Neural-network predictions for possibly hypothetical materials (not first-principles results)

[ML-r2SCAN+rVV10] UO2(OH)2 [Pbca], (001) surface: ionization energy = 7.51 eV